* YScO3–LaYO3 heterointerface grown on BaTiO3(001): an ML model of a dielectric-dependent hybrid with spin–orbit coupling (remark: this method failed a lab check) electron barrier from the first layer into the second 0.3 eV
* Cr2AlC(10-10) (P6_3/mmc) deposited on BN(100) (F-43m): ML-r2SCAN+rVV10 (remark: this method failed a lab check) work of separation 2.1 J/m²
* LiO(10-10) (P6_3/mmc) deposited on MgS(110) (F-43m): ML-r2SCAN+rVV10 (remark: this method failed a lab check) work of separation 0.4 J/m²
* SrCuH (strontium copper hydride) (space group No. 194), (10-13) face: ML-r²SCAN surface energy 0.6 J/m²